Estimates from a network trained on simulations for materials that may not exist (not first-principles results):

Calculations on monolayer α-In2Se3 (octahedral In down) on Fe(110) with ML-r2SCAN+rVV10 with HSE06 band edges (remark: this method failed a lab check) yield a Φ_Bn of 0.01 eV.

Calculations on PdTe₂/ZrSe₂ monolayer with ML-r2SCAN+rVV10 with HSE06 band edges (remark: this method failed a lab check) yield a Φ_Bn of 0.26 eV.

Calculations on ZrSiS/MoSSe monolayer (S side down) with ML-r2SCAN+rVV10 with HSE06 band edges (remark: this method failed a lab check) yield a Φ_Bn of 0.55 eV.

Calculations on monolayer GaTe on Zn(10-10) with ML-r2SCAN+rVV10 with HSE06 band edges (remark: this method failed a lab check) yield a Φ_Bn of 0.70 eV.